Values estimated by a neural network for known or invented materials (not first-principles results).

barium calcium telluride BaCa₅Te₆ (C2/m), rubidium replacing barium (RbBa), in the growth that favours it most / ML-r2SCAN+rVV10 with HSE06 band edges (remark: further charges may be stable) / defect formation enthalpy with the Fermi energy at midgap -0.3 eV
CdInPS (R3m), interstitial hydrogen (Hᵢ) / an ML model of the study of a defect (r2SCAN, against HSE06's band edges) (remark: further charges may be stable) / defect formation enthalpy at mid-gap EF under the growth conditions most favourable to the defect 1.2 eV